Estimated by a model fitted to DFT

GaP (F-43m), C migration by the interstitial mechanism, zinc-blende, charge -2 by ML-r²SCAN -> migration barrier 1.13 eV
rutile titanium dioxide (P4₂/mnm), boron–vacancy complex (B_{Ti}–V_{O}) by ML-predicted HSE06 (remark: shallow levels aren't counted) -> (0/+1) level relative to the valence band maximum 3.29 eV
cubic scandium oxide, gallium–nitrogen complex (Ga_{O}–N_{O}) by ML-predicted HSE06 -> binding energy E_b (isolated defects minus complex) for n-type limit, E_F = E_c -0.47 eV
fluorite-type calcium fluoride, antimony interstitial migration, charge state +1 by ML-r²SCAN -> migration barrier 1.16 eV
wurtzite ZnO (P63mc), Be on Zn's site next to C on O's site by ML-HSE06 -> binding energy E_b (isolated defects minus complex) for neutral pair from neutral constituents 0.13 eV
β-gallium oxide, gallium-vacancy-assisted migration of gallium-site barium, charge state -4 by ML-HSE06 -> migration barrier 2.39 eV
antiferrodistortive strontium titanate, silicon–strontium complex (Si_{O}–Sr_{Ti}) by surrogate HSE06 (remark: shallow levels aren't counted) -> (-2/0) level relative to the valence band maximum 2.55 eV
rhombohedral lanthanum aluminate, indium–nitrogen complex (In_{Al}–N_{O}) by surrogate HSE06 -> binding energy E_b (isolated defects minus complex) for In_{Al}⁰ + N_{O}⁺⁴ → (In_{Al}-N_{O})⁺⁴ 0.13 eV
Al2O3 (C2/m), Mo migration by the interstitial mechanism, θ-phase, charge +6 by ML-HSE06 -> migration barrier 2.58 eV
β-silicon nitride, carbon–lithium complex (C_{Si}–Li_{Si}) by ML-HSE06 (remark: shallow levels aren't counted) -> (-2/-1) level's depth below the conduction band minimum 3.61 eV
rock-salt magnesium oxide, niobium interstitial migration, charge state +2 by ML-r²SCAN -> migration barrier 1.44 eV
monoclinic HfO2 (P21/c), Hf on O's site next to Nb on Hf's site by ML-estimated HSE06 (remark: shallow levels aren't counted) -> (+1/+2) level relative to the valence band maximum 3.41 eV
silicon-I, platinum–nitrogen complex (Pt_{Si}–Nᵢ) by estimated HSE06 (remark: shallow levels aren't counted) -> (0/+1) level relative to the valence band maximum 0.34 eV
hexagonal La2O3 (P-3m1), Ba on La's site next to C on O's site by estimated HSE06 -> binding energy E_b (isolated defects minus complex) for Ba_{La}⁻¹ + C_{O}⁺¹ → (Ba_{La}-C_{O})⁰ 0.49 eV
α-quartz germanium dioxide, selenium interstitial migration, charge state +4 by ML-HSE06 -> migration barrier 1.31 eV
zinc-blende ZnSe, indium–strontium complex (In_{Zn}–Sr_{Zn}) by ML-predicted HSE06 -> binding energy E_b (isolated defects minus complex) for E_F = E_v + E_g/2 0.02 eV
tetragonal zirconia, indium interstitial migration, charge state +1 by surrogate r²SCAN -> migration barrier 1.57 eV
wurtzite aluminum nitride, zinc–nitrogen complex (Zn_{Al}–Nᵢ) by surrogate HSE06 (remark: shallow levels aren't counted) -> (-2/-1) level relative to the valence band maximum 3.51 eV
Si2N2O (Cmc21), Sn on Si's site next to Y on Si's site by ML-estimated HSE06 -> binding energy E_b (isolated defects minus complex) for Sn_{Si}⁰ + Y_{Si}⁻¹ → (Sn_{Si}-Y_{Si})⁻¹ 0.02 eV
h-BN (P63/mmc), In on B's site next to N on B's site by estimated HSE06 -> binding energy E_b (isolated defects minus complex) for n-type limit, E_F = E_c 1.51 eV
α-gallium nitride, aluminum–sodium complex (Al_{Ga}–Na_{Ga}) by estimated HSE06 -> binding energy E_b (isolated defects minus complex) for Al_{Ga}⁰ + Na_{Ga}⁻² → (Al_{Ga}-Na_{Ga})⁻² 0.04 eV
zinc-blende SiGe, bismuth–copper complex (Bi_{Ge}–Cuᵢ), compositionally ordered alloy by estimated HSE06 (remark: shallow levels aren't counted) -> (0/+2) level relative to the valence band maximum 0.59 eV
alpha-quartz silica, fluorine–scandium complex (F_{O}–Sc_{Si}) by estimated HSE06 -> binding energy E_b (isolated defects minus complex) for F_{O}⁻¹ + Sc_{Si}⁻¹ → (F_{O}-Sc_{Si})⁻² -0.28 eV
zircon-type hafnium silicate, fluorine–zinc complex (F_{O}–Zn_{Hf}) by ML-predicted HSE06 -> binding energy E_b (isolated defects minus complex) for F_{O}⁺¹ + Zn_{Hf}⁰ → (F_{O}-Zn_{Hf})⁺¹ 0.62 eV
zinc-blende aluminum arsenide, calcium interstitial migration, charge state +2 by ML-predicted r²SCAN -> migration barrier 1.49 eV
C (Fd-3m), Sc on C's site next to interstitial C by ML-predicted HSE06 -> binding energy E_b (isolated defects minus complex) for Sc_{C}⁻¹ + Cᵢ⁻¹ → (Sc_{C}-Cᵢ)⁻² 2.04 eV
HZO (Pc), tungsten–vacancy complex (W_{Zr}–V_{Hf}), compositionally ordered alloy by ML-predicted HSE06 -> binding energy E_b (isolated defects minus complex) for W_{Zr}⁻⁴ + V_{Hf}⁻⁴ → (W_{Zr}-V_{Hf})⁻⁸ -1.31 eV
rutile tin dioxide, tantalum interstitial migration, charge state +2 by estimated HSE06 -> migration barrier 1.5 eV
fluorite ceria, nitrogen–carbon complex (N_{O}–Cᵢ) by ML-estimated HSE06 (remark: shallow levels aren't counted) -> (-3/-1) level relative to the valence band maximum 3.47 eV
4H-SiC (P63mc), interstitial Cl next to interstitial H by ML-HSE06 -> binding energy E_b (isolated defects minus complex) for neutral pair from neutral constituents 3.42 eV
tetragonal tin monoxide, silicon–tin complex (Si_{Sn}–Sn_{O}) by ML-estimated HSE06 -> binding energy E_b (isolated defects minus complex) for neutral pair from neutral constituents 0.94 eV
bcc tantalum, tantalum-vacancy-assisted migration of tantalum-site bromine by ML-r²SCAN -> migration barrier 1.09 eV